Estimated by a model fitted to DFT

With estimated HSE06, we obtain for Be at a C site next to Ge on the Si site in 4H-SiC (P63mc) a complex binding energy, Be_C(0) + Ge_Si(0) → Be_C–Ge_Si(0) of 0.45 eV.
With surrogate HSE06, we obtain for the 1NN complex of Te occupying one O site with C on the O sublattice in fluorite CeO2 an energy released by the reaction C_O(+2) + Te_O(0) → C_O–Te_O(+2) of 1.56 eV.
Calculations on the 1NN complex of one Li atom in place of a host Ga atom with Mg occupying one Ga site in 3C-GaP with estimated HSE06 yield an energy released by the reaction Li_Ga(-2) + Mg_Ga(-1) → Li_Ga–Mg_Ga(-3) of -0.71 eV.
Calculations on the As_O-Ga_Hf complex in HfZrO4 (Pc) (an ordered alloy) with surrogate HSE06 yield an energy released by the reaction As_O(+3) + Ga_Hf(-1) → As_O–Ga_Hf(+2) of 2.22 eV.